Ca2Zn8Pd7 (P-31m)
functional: ML-r²SCAN
lowest Drude plasma frequency: 4.17 eV

SrY3Zn2 (Pmma)
functional: ML-r²SCAN
lowest Drude plasma frequency: 1.29 eV